ML-hybrid DFT (HSE06) predicts that a F_O center in Sc₂MgPtO₆ (I4₁/amd) (remark: further charges may be stable) has an acceptor ionization energy (-/0) of 2.65 eV.
ML-r2SCAN+rVV10 with HSE06 band edges gives rhombohedral B₆As(0001) covered by cubic ScSe(100) (remark: this method failed a lab check) an n-type barrier height of 1.49 eV.
ML-DFT (r2SCAN) predicts that Ba₂La₃Ni₂Rh₅ (Imm2) has an E_f of -0.44 eV/atom.
ML-DFT (r2SCAN) predicts that YBi₂S₄Br (P4/mmm) has a total (electronic + ionic) dielectric constant of 37.7.
ML-r2SCAN+rVV10 gives orthorhombic GeAsSe(001) with a tetragonal BaNb₇O₉(001) overlayer (remark: this method failed a lab check) an interfacial work of separation of 0.74 J/m2.
ML-r2SCAN+rVV10 predicts that BaSiSe3 (C2/m) has a shear modulus G of 14.0 GPa.
ML-DFT (r2SCAN) gives the (210) surface of NaP3O8 (P-3) an IP of 8.09 eV.
ML-r2SCAN+rVV10 with HSE06 band edges predicts that I-42d AgGaS2(101) on P63/mmc BaAgSb(0001), fit 2 has a valence-band edge of AgGaS₂ above that of BaAgSb of -2.21 eV.
ML-r2SCAN+rVV10 with HSE06 band edges gives the kesterite Cu₂ZnGeTe₄(001)/tetragonal Ga₂AsP(100) [zincblende (110)] heterointerface a valence-band edge of Cu₂ZnGeTe₄ above that of Ga₂AsP of 0.31 eV.
ML-r2SCAN+rVV10 gives LiTlThSe₃ (C2) an estimated electronic band gap of 2.12 eV.
ML-r2SCAN with HSE06 band edges gives N on O's site in BaGe2O5 (Cmce) (remark: further charges may be stable) an acceptor ionization energy (-/0) of 1.78 eV.
ML-DFT (r2SCAN) gives Pr2RhCo (P21/m) a bulk resistivity at room temperature of 66 μΩ-cm.
ML-r2SCAN+rVV10 gives the (001) surface of ZrGeTe3 (Fdd2) an IP of 5.02 eV.
ML-r2SCAN+rVV10 with HSE06 band edges predicts that the tetragonal Cu₂CdSiTe₄(103)/cubic Cs₂TeBr₆(111) heterointerface has a valence-band edge of Cu₂CdSiTe₄ above that of Cs₂TeBr₆ of 1.71 eV.
ML-DFT (r2SCAN) predicts that Hf3Nb on amorphous HfSiO4 (remark: a learned potential made the glass; this method failed a lab check) has an effective work function of the metal on the dielectric of 3.94 eV.
an ML model of the study of adsorption in HSE06 (starting from r2SCAN's structures) predicts that the (10-10) surface of GaP (P63mc) has a hydrogen adsorption energy calculated with the HSE06 hybrid functional of 0.35 eV.